# A fitted model's guesses for possibly hypothetical materials (not first-principles results)

compound  functional  remark  n-type Schottky barrier [eV]
CsCl-type ThTe (100)/cubic MgSe₂ (100) Schottky contact  ML-r2SCAN+rVV10 with HSE06 band edges  this method failed a lab check  1.13
trigonal Sb₂Te (0001)/cubic SiC₂N₄ (100) Schottky contact  ML-r2SCAN+rVV10 with HSE06 band edges  this method failed a lab check  3.09
CsCl-type SmRh (100)/trigonal BaMg₂As₂ (0001) Schottky contact  ML-r2SCAN+rVV10 with HSE06 band edges  this method failed a lab check; 4f levels left out  0.49
fcc Pt (100)/hexagonal MoSe₂ (0001) Schottky contact  ML-r2SCAN+rVV10 with HSE06 band edges  this method failed a lab check  0.77
Pm-3m YZn(100) on Cmc21 Mg2PN3(100)  ML-r2SCAN+rVV10 with HSE06 band edges  this method failed a lab check  2.65
Fm-3m TiN(100) on Fm-3m SrCl2(111)  ML-r2SCAN+rVV10 with HSE06 band edges  this method failed a lab check  1.24
B2 YAg (110)/orthorhombic LaOS (111) Schottky contact  ML-r2SCAN+rVV10 with HSE06 band edges  this method failed a lab check  0.86
cubic TaC (100)/rhombohedral LaAlO₃ (11-20) Schottky contact  ML-r2SCAN+rVV10 with HSE06 band edges  this method failed a lab check  1.04
fcc Ag (111)/orthorhombic Sr₂Ta₂O₇ (010) Schottky contact  ML-r2SCAN+rVV10 with HSE06 band edges  this method failed a lab check  0.53
δ-Ni₂Si (001)/cubic BaZrO₃ (100) Schottky contact  ML-r2SCAN+rVV10 with HSE06 band edges  this method failed a lab check  1.31
rhombohedral Zr₃O (0001)/orthorhombic ThS₂ (001) Schottky contact, lattice match 2  ML-r2SCAN+rVV10 with HSE06 band edges  this method failed a lab check  -0.16
P63/mmc Co(10-10) on F-43m ZnS(110)  ML-r2SCAN+rVV10 with HSE06 band edges  this method failed a lab check  1.22
tetragonal TiGa₃ (001)/cubic BaSnO₃ (100) Schottky contact  ML-r2SCAN+rVV10 with HSE06 band edges  this method failed a lab check  -0.56
α-Ti₃AlC₂ (0001)/orthorhombic InS (010) Schottky contact  ML-r2SCAN+rVV10 with HSE06 band edges  this method failed a lab check  0.82
Pm-3m HfRu(100) on P63/mmc MoS2(0001)  ML-r2SCAN+rVV10 with HSE06 band edges  this method failed a lab check  0.59
TaN (10-10) (P-6m2)/rhombohedral ZnTiO₃ (10-14) Schottky contact  ML-r2SCAN+rVV10 with HSE06 band edges  this method failed a lab check  1.55
hexagonal Co (10-11)/tetragonal KAlF₄ (102) Schottky contact, lattice match 3  ML-r2SCAN+rVV10 with HSE06 band edges  this method failed a lab check  3.11
β′-TaRu (101)/wurtz-kesterite Ag₂ZnSiS₄ (010) Schottky contact  ML-r2SCAN+rVV10 with HSE06 band edges  this method failed a lab check  1.04
hexagonal Ti (10-11)/cubic TlBr (110) Schottky contact  ML-r2SCAN+rVV10 with HSE06 band edges  this method failed a lab check  0.02
Fm-3m Al(111) on P212121 Rb2S5(001)  ML-r2SCAN+rVV10 with HSE06 band edges  this method failed a lab check  1.45
orthorhombic Pt₃Ge₂ (100)/hexagonal AlN (0001)A Schottky contact, lattice match 2  ML-r2SCAN+rVV10 with HSE06 band edges  this method failed a lab check  3.17
tetragonal NbAs (103)/cubic GeSe (100) Schottky contact  ML-r2SCAN+rVV10 with HSE06 band edges  this method failed a lab check  0.53
tetragonal FeNi (001)/InSe (0001) (P6₃/mmc) Schottky contact  ML-r2SCAN+rVV10 with HSE06 band edges  this method failed a lab check  0.52
tetragonal MoSi₂ (110)/cubic ZnGa₂O₄ (100) Schottky contact  ML-r2SCAN+rVV10 with HSE06 band edges  this method failed a lab check  0.70